According to ML-r2SCAN+rVV10, In(101) on NbO(110) (niobium monoxide structure) (remark: this method failed a lab check) has an ideal work of separation of 2.15 J m⁻².
At the ML-r2SCAN+rVV10 with HSE06 band edges level, InS (010) with a TiSi$_2$ (001) [Cmcm] overlayer (remark: this method failed a lab check) shows an electron Schottky barrier of 0.67 eV.
At the ML-PBEsol level, tetragonal Sc$_3$Sr$_9$Ta$_2$Zn$_2$ (P4/mmm) shows a K$_0$ of 23.2 GPa.
According to ML-r2SCAN+rVV10 with HSE06 band edges, TiN (001)/rock salt-structured KBr (001) has an electron Schottky barrier of 1.36 eV.
At the ML-r2SCAN+rVV10 level, a-Hf$_{0.72}$Sr$_{0.28}$O$_{0.79}$N$_{0.62}$ (remark: a learned potential made the glass) shows a density ρ of 8.15 g/cm³.
According to ML-HSE06, KAl2SbO6 (Cm) has an estimated energy gap of 5.18 eV.
According to ML-r2SCAN+rVV10, C8H24FeGe4As2S10 (I-4) has an estimated energy gap of 1.04 eV.
At the ML-r2SCAN level, the neutral point defect $\mathrm{V_{N}}$ in tetragonal NNb$_2$Zr (P4/nmm) (N-rich) shows an energy of formation of 3.78 eV.